Rough figures, taken from calculations and perturbed at random

With approximate HSE06, we obtain for the Ca_Al-Zr_Al complex in wurtzite AlN a charge-conserving binding energy for Ca_Al(0) + Zr_Al(+1) → Ca_Al–Zr_Al(+1) of 0 eV.

Calculations on Ba on Hf's site next to interstitial Cu in monoclinic HfO2 in P21/c with approximate HSE06 yield a complex binding energy, Ba_Hf(-2) + Cu_i(+2) → Ba_Hf–Cu_i(0) of 1.05 eV.

Calculations on Se on P's site next to a vacancy of In in zinc-blende InP with approximate HSE06 (remark: Se_P–v_In(+1) can rearrange into a lower defect; Se_P–v_In can rearrange into a lower defect; v_In(0) can rearrange into a lower defect; the host may rearrange around v_In(0); v_In can rearrange into a lower defect) yield an association energy for Se_P(+1) + v_In(0) → Se_P–v_In(+1) of 0.31 eV.

With approximate HSE06, we obtain for a B_Si substitution next to O substituting for C in 4H-SiC a neutral binding energy of 3.97 eV.

With approximate HSE06, we obtain for the first-neighbour pair formed by a vacant O site and a vacancy on the O sublattice in α-quartz SiO2 in P3221 a binding energy (positive if they attract) (between neutral defects) of 0.78 eV.

With approximate HSE06, we obtain for substitutional Hf on the In sublattice next to a vacant In site in crystalline InGaZnO4, with Ga and Zn ordered in rows (remark: the host may rearrange around Hf_In–v_In(+1); Hf_In–v_In can rearrange into a lower defect; the host may rearrange around v_In(0)) a binding energy at E_F = the valence band's top of 0.75 eV.

Calculations on Ca on Y's site next to N on O's site in cubic Y2O3 in Ia-3 with approximate HSE06 yield a binding energy (attraction positive) for Ca_Y(-1) + N_O(+2) → Ca_Y–N_O(+1) of 1.31 eV.

Calculations on the first-neighbour pair formed by a single N atom replacing C and Si at a site normally held by C in diamond (C) with approximate HSE06 yield an energy lowering upon pairing, N_C(+1) + Si_C(0) → N_C–Si_C(+1) of 0.96 eV.

Calculations on the F_N-Zn_Ga pair in wurtzite GaN with approximate HSE06 yield a binding energy at E_F = the valence band's top of 1.13 eV.

Calculations on the N_O substitutional defect and the Ca-on-Ga substitution side by side in β-Ga2O3 with approximate HSE06 yield a binding energy for E_F pinned at the conduction band's bottom of -1.12 eV.

Calculations on the nearest-neighbour pair of substitutional Al on the Si site and La on the Zr sublattice in zircon, ZrSiO4 with approximate HSE06 yield a neutral complex dissociation energy of 0.37 eV.

Calculations on a complex of a vacancy left by a missing O atom and the O vacancy at nearest-neighbour separation in rutile SnO2 in P42/mnm with approximate HSE06 yield a binding energy at E_F = the conduction band's bottom of 1.06 eV.

Calculations on a C_i interstitial next to a F_i interstitial in diamond cubic Si in Fd-3m with approximate HSE06 yield a complex binding energy for total charge -1 of 2.15 eV.

With approximate HSE06, we obtain for the first-neighbour pair formed by Ta at a site normally held by W and interstitial H in bulk 2H-WSe2 a binding energy when E_F lies at mid-gap of 0.68 eV.

Calculations on S on Ge's site next to Si on Ge's site in diamond-cubic Ge in Fd-3m with approximate HSE06 yield a neutral complex dissociation energy of -0.29 eV.

With approximate HSE06, we obtain for the La_Zr-Mg_Hf pair in Hf0.5Zr0.5O2 in hafnia's polar orthorhombic form, with Hf and Zr in alternate (001) planes (remark: the host may rearrange around La_Zr–Mg_Hf(+2); the host may rearrange around La_Zr(+2); the host may rearrange around Mg_Hf(+1); a lower state of Mg_Hf(+1) may be missing) a binding energy with the Fermi level at the host's own trapped hole's level of 1.1 eV.

Calculations on one C atom in place of a host N atom with one Mg atom in place of a host Si atom as its nearest neighbour in β-Si3N4 with approximate HSE06 (remark: C_N–Mg_Si(+3) can rearrange into a lower defect; C_N–Mg_Si can rearrange into a lower defect) yield a binding energy (attraction positive) for C_N(+1) + Mg_Si(0) + 2 h⁺ → C_N–Mg_Si(+3) of 1.24 eV.

With approximate HSE06, we obtain for F on O's site next to Y on Al's site in α-Al2O3 in R-3c an energy gain upon F_O(-1) + Y_Al(0) → F_O–Y_Al(-1) of 1.15 eV.

With approximate HSE06, we obtain for a nearest-neighbor pair of nitrogen at an oxygen site and substitutional magnesium on the zirconium sublattice in m-ZrO2 (remark: Mg_Zr–N_O(+5) has rearranged away from the named sites; Mg_Zr–N_O(+5) may not be converged; the host may rearrange around Mg_Zr(+2)) a Fermi-level-dependent binding energy at the host's own trapped hole's level of 2.98 eV.

Calculations on substitutional Al on the Ti site and Mg occupying one Ti site side by side in anatase TiO2 with approximate HSE06 yield a binding energy associated with Al_Ti(-1) + Mg_Ti(-2) → Al_Ti–Mg_Ti(-3) of 0.34 eV.

Calculations on Cd on Ga's site next to Cd on Ga's site in zinc-blende GaP in F-43m with approximate HSE06 yield a binding energy for Cd_Ga(-1) + Cd_Ga(-1) + h⁺ → Cd_Ga–Cd_Ga(-1) of -0.04 eV.

Calculations on a complex of Ca substituting for La and a V_Al vacancy in rhombohedral LaAlO3 in R-3c with approximate HSE06 yield a binding energy (positive if they attract) (Ca_La(-1) + v_Al(-3) → Ca_La–v_Al(-4)) of -0.37 eV.

With approximate HSE06, we obtain for Y on Ca's site next to interstitial F in alpha-CaF2 (remark: the host may rearrange around Y_Ca–F_i(-2); the host may rearrange around Y_Ca(-1)) a pair binding energy at total charge -2 of -0.48 eV.

Calculations on N on the O sublattice adjacent to a single Al atom replacing Si in hafnon, HfSiO4 with approximate HSE06 yield a binding energy of the neutral pair of 1.62 eV.